Surrogate-model predictions

crystal	method	W_sep [J m-2]
LaH2(110) [Fm-3m] grown on Mg(10-11) [P63/mmc]	ML-estimated r²SCAN+rVV10	1.08